GaAs0.8125Sb0.1875–Mg0.625Cd0.375S0.75Se0.25 heterointerface, strained to InP (001) by ML-HSE06 with spin–orbit coupling (remark: this method failed a lab check) -> hole barrier from GaAs0.8125Sb0.1875 into Mg0.625Cd0.375S0.75Se0.25 1.98 eV
AlAs/In0.5Al0.0625Ga0.4375As0.1875P0.8125 on In0.625Ga0.375P(110) by ML-HSE06 with spin–orbit coupling (remark: this method failed a lab check) -> hole barrier from AlAs into In0.5Al0.0625Ga0.4375As0.1875P0.8125 -0.13 eV
AlAs0.625P0.375–Si0.625Ge0.375 heterointerface, strained to Ge (110) by ML-HSE06 with spin–orbit coupling (remark: this method failed a lab check) -> hole barrier from AlAs0.625P0.375 into Si0.625Ge0.375 -0.89 eV
Mg0.1875Zn0.8125O–In0.125Al0.5Ga0.375N heterointerface, strained to AlN (0001) by ML-HSE06 with spin–orbit coupling (remark: this method failed a lab check) -> hole barrier from Mg0.1875Zn0.8125O into In0.125Al0.5Ga0.375N 0.11 eV